a-Si₀.₄₅Y₀.₃₇Ta₀.₁₈O₁.₀₁₃N₀.₅₉₅ / ML-HSE (remark: a learned potential made the glass) / predicted band gap (tail states included) 3.81 eV
Ba₃Zr₁₁Nb₂Bi₂(170) surface (space group Cmcm) / ML-r2SCAN+rVV10 / γ_surf 0.95 J/m^2
YB12 on ZnO(0001) / ML-r2SCAN with HSE06 band edges (remark: this method failed a lab check) / n-SBH -0.73 eV
In12Sn5Te12 (space group I-43m) / ML-r²SCAN / high-frequency dielectric constant 13.4
ordered TiTe₁.₅S₀.₅ (space group Pm) / ML-r2SCAN+rVV10 / E_f -1.00 eV atom⁻¹
a-SiO₂/a-HfO₂ (oxide layer: 75% Al + 25% V) / ML-r²SCAN (remark: a learned potential made the glass; this method failed a lab check; the HfO2 is largely crystalline) / shift in threshold voltage 0.123 V
LiCa2SiN3 (space group P21/c) / ML-r²SCAN / modulus of rigidity (G) 56 GPa
NdHf₄N₆(150) surface (space group Cmcm) / ML-r²SCAN / workfunction 2.58 eV
V₃Sn(111) surface (space group Pm-3n) / ML-r2SCAN+rVV10 / γ_surf 2.39 J/m^2
monolayer arsenene on V(110) / ML-r2SCAN+rVV10 / unrelaxed work of adhesion 2.90 J/m^2
RbRaSrYZr₄O₁₂ (space group P2/c) / ML-HSE / E_f -3.32 eV atom⁻¹
Mg₂ZnMo₃P₆ (space group I-4) / ML-r²SCAN (remark: without LO-TO splitting) / highest optical phonon frequency at Γ 429 cm⁻¹
WMoSe4 (space group P-6m2), F on Se's site / ML-r2SCAN+rVV10 with HSE06 band edges (remark: further charges may be stable) / acceptor ionization energy (0/−1) 1.42 eV
Ti₈O₂N₃ (space group C2/m), neutral vacant N site (VN), N-rich chemical potentials / ML-r²SCAN / defect formation enthalpy ΔH_f 3.91 eV
BaInGa4 (space group Cmcm) / ML-r²SCAN / unscreened plasma frequency 4.78 eV
GeRh2Ga (space group Fm-3m), (111) surface / ML-r²SCAN / workfunction 4.74 eV
HoRuB₄ (space group Pbam) / ML-r²SCAN / modulus of rigidity (G) 191 GPa
Y₄Zn₁₅Fe₂Ni₂C₁₅ (space group P4mm) / ML-r²SCAN / unscreened plasma frequency 2.07 eV
Ca₂C₂H (space group C2/c) / ML-HSE / predicted band gap 0.00 eV
amorphous As22Te61S17 / ML-r2SCAN with HSE06's shift (remark: a learned potential made the glass; this method failed a lab check) / predicted Tauc optical gap 0.68 eV
PrRhAl (space group Pnma) / ML-r²SCAN (remark: 4f levels left out) / predicted band gap 0.00 eV
CuZn(110)/ZnTiO₃(10−14) / ML-r2SCAN+rVV10 (remark: this method failed a lab check) / work of separation 0.94 J/m^2
DyFe₂Ge₂B(001) surface (space group P4/mmm) / ML-r²SCAN / DFT-r2SCAN adsorption energy of atomic hydrogen -0.39 eV
HfOsGa (space group P-62m), (11-21) surface / ML-RPBE / RPBE ΔE_ads(*S) -2.50 eV
InP3 on CdSe(000-1) / ML-r²SCAN / interface energy 0.61 J/m^2
tin(II) oxide (space group Pnma), pair of O_Sn and Sn_O antisite defects, charge: 0 / ML-r2SCAN+rVV10 / ΔE for site exchange of a nearby atom pair 6.07 eV
amorphous Al79Zr21 oxynitride with 41% N / ML-r2SCAN with HSE06's shift (remark: a learned potential made the glass; this method failed a lab check) / predicted Tauc optical gap 3.91 eV
MnTlAs₂O₇ (space group P1) / ML-r2SCAN+U and HSE06 / static dielectric constant 13.2
Ba3Cu3Hg12Pd2 (space group R3m) / ML-r²SCAN / E_f -0.30 eV atom⁻¹
cubic NaF(100)/orthorhombic SrSnO₃(010) / ML-r2SCAN+rVV10 with HSE06 band edges / valence-band offset (NaF minus SrSnO₃) -2.74 eV
CaZr₂Pt₃ (space group P4/mmm) / ML-r²SCAN / E_f -1.02 eV atom⁻¹
YZn2Al2 (space group I4/mmm) / ML-r²SCAN / unscreened plasma frequency 5.01 eV